These calculated values have been blurred a little, so none is exact

ordered ferroelectric Hf$_{0.5}$Zr$_{0.5}$O$_{2}$, B interstitial migration, q = +3 | approximate r²SCAN | E$_{m}$ along [1 0 0]: 0.86 eV
corundum Al$_{2}$O$_{3}$, Fe interstitial migration, q = +2 | approximate r²SCAN (remark: At the highest saddle the closed shell isn't the lowest electronic state; If the spin changes on the way, to 4 unpaired electrons, the barrier in r2SCAN could be as low as 3.06 eV; If the spin changes on the way, to 4 unpaired electrons, the barrier in HSE06 could be as low as 2.54 eV; If the spin changes on the way, to 2 unpaired electrons, the barrier in r2SCAN in the smaller cell could be as low as 3.61 eV) | E$_{m}$ along [0 0 1]: 5.36 eV
bixbyite Sc$_{2}$O$_{3}$, Au interstitial migration, q = -1 | approximate HSE (remark: In r2SCAN a form with the displaced host atom further from the guest, or the host further rearranged, lies up to 0.8 eV below the lowest compact form) | migration barrier in all three dimensions: 1 eV
diamond-cubic Si, Pt interstitial migration, q = 0 | approximate r²SCAN | migration barrier in all three dimensions: 0.28 eV
ordered zinc blende Si$_{0.5}$Ge$_{0.5}$, Sn interstitial migration, q = +2 | approximate r²SCAN (remark: In r2SCAN, at the highest saddle, a mostly empty level lies below the host's valence edge, so the defect may not quite hold this charge there; At the highest saddle the closed shell isn't the lowest electronic state) | migration barrier in all three dimensions: 1.75 eV
bixbyite In$_{2}$O$_{3}$, W interstitial migration, q = +6 | approximate r²SCAN (remark: r2SCAN's barrier changed by -1.14 eV from the smaller supercell to the larger, so it may not be converged in the cell's size; In r2SCAN a form with the displaced host atom further from the guest, or the host further rearranged, lies up to 1.2 eV below the lowest compact form) | migration barrier in all three dimensions: 2.12 eV
Ge in Fd-3m, He migration by the interstitial mechanism, diamond-cubic, charge 0 | approximate r²SCAN | migration barrier in all three dimensions: 0.31 eV
rock salt MgO, C interstitial migration, q = +4 | approximate r²SCAN | migration barrier in all three dimensions: 2.32 eV
zircon-type HfSiO$_{4}$, Au interstitial migration, q = -1 | approximate r²SCAN | E$_{m}$ along [0 0 1]: 0.18 eV
wurtzite GaN, vacancy-assisted diffusion of substitutional O on N sites, q = +2 | approximate r²SCAN (remark: The guest and the vacancy have formal charges of one sign, so they may repel, and be kept together only by the definition) | migration energy in the (0 0 1) plane: 4.21 eV
rock salt ZrN, H interstitial migration | approximate r²SCAN | migration barrier in all three dimensions: 1.66 eV
polar orthorhombic HfO$_{2}$, Mo interstitial migration, q = +2 | approximate HSE (remark: If the spin changes on the way, to 2 unpaired electrons, the barrier in r2SCAN could be as low as 2.79 eV; If the spin changes on the way, to 2 unpaired electrons, the barrier in HSE06 could be as low as 2.98 eV) | E$_{m}$ along [1 0 0]: 3.14 eV
4H-SiC, vanadium interstitial migration, q = 0, unpaired electrons: 1 | approximate HSE (remark: The lowest form's or the saddle's largest moves, in the smaller cell and then in HSE06, add up to over 0.8 Å, so HSE06's value is less sure) | migration energy in the (0 0 1) plane: 3.01 eV
bulk 2H-WSe$_{2}$, Cu interstitial migration, q = +1 | approximate HSE | migration energy in the (0 0 1) plane: 0.24 eV
zinc blende GaSb, vacancy-assisted diffusion of substitutional Al on Ga sites, q = -3 | approximate r²SCAN | migration barrier in all three dimensions: 1.68 eV
wurtzite ZnO, Al interstitial migration, q = +3 | approximate r²SCAN (remark: In r2SCAN a form with the displaced host atom further from the guest, or the host further rearranged, lies up to 0.3 eV below the lowest compact form) | migration energy in the (0 0 1) plane: 1.96 eV
ZnTe in F-43m, P migration by the interstitial mechanism, zinc-blende, charge -1 | approximate r²SCAN (remark: The final single points moved r2SCAN's barrier by -0.15 eV, so it depends on the k-points, or on which electronic state a run finds) | energy barrier for migration in at least the [1 0 $\bar{1}$] direction: 0.23 eV
α-quartz SiO$_{2}$, N interstitial migration, q = -1 | approximate r²SCAN (remark: The lowest form's or the saddle's largest moves, in the smaller cell and then in HSE06, add up to over 0.8 Å, so HSE06's value is less sure) | migration barrier in all three dimensions: 1.61 eV
GaP in F-43m, Mn migration by the interstitial mechanism, zinc-blende, charge +2, unpaired electrons: 5 | approximate HSE | migration barrier in all three dimensions: 0.98 eV
GeO2 in P42/mnm, Cu migration by the interstitial mechanism, rutile, charge +2, unpaired electrons: 1 | approximate r²SCAN | E$_{m}$ along [0 0 1]: 0.37 eV
BN in P63/mmc, Ti migration by the interstitial mechanism, hexagonal, charge +2, unpaired electrons: 2 | approximate r²SCAN | migration energy in the (0 0 1) plane: 0.96 eV
zircon-type ZrSiO$_{4}$, C interstitial migration, q = +4 | approximate r²SCAN | E$_{m}$ along [0 0 1]: 1.96 eV
TaN in P-6m2, Mn migration by the vacancy mechanism, WC-type, on Ta's site, paired with a vacancy of Ta | approximate r²SCAN | migration energy in the (0 0 1) plane: 3.03 eV
orthorhombic Si$_{2}$N$_{2}$O, Cr interstitial migration, q = +1, unpaired electrons: 5 | approximate r²SCAN | E$_{m}$ along [0 0 1]: 0.1 eV
Y2O3 in Ia-3, P migration by the interstitial mechanism, bixbyite, charge -1 | approximate r²SCAN | migration barrier in all three dimensions: 1.22 eV
zinc blende CdTe, Cl interstitial migration, q = +1 | approximate HSE | migration barrier in all three dimensions: 0.89 eV
wurtzite AlN, He interstitial migration, q = 0 | approximate HSE | E$_{m}$ along [0 0 1]: 1.65 eV
SrTiO3 in I4/mcm, Be migration by the interstitial mechanism, tetragonal, charge +2 | approximate r²SCAN | migration barrier in all three dimensions: 1.06 eV
SnO in P4/nmm, Cu migration by the interstitial mechanism, tetragonal, charge +1 | approximate r²SCAN | migration energy in the (0 0 1) plane: 0.27 eV
ZrO2 in P21/c, Mg migration by the interstitial mechanism, monoclinic, charge +2 | approximate HSE | migration barrier in all three dimensions: 2.74 eV
bulk 2H-WS$_{2}$, Si interstitial migration, q = +2 | approximate r²SCAN (remark: r2SCAN's barrier changed by -0.11 eV from the smaller supercell to the larger, so it may not be converged in the cell's size) | migration energy in the (0 0 1) plane: 1.12 eV
InGaZnO4 in P2/m, Au migration by the interstitial mechanism, ordered crystalline, charge +1 | approximate r²SCAN (remark: r2SCAN's barrier changed by +0.31 eV from the smaller supercell to the larger, so it may not be converged in the cell's size) | E$_{m}$ along [0 1 0]: 0.96 eV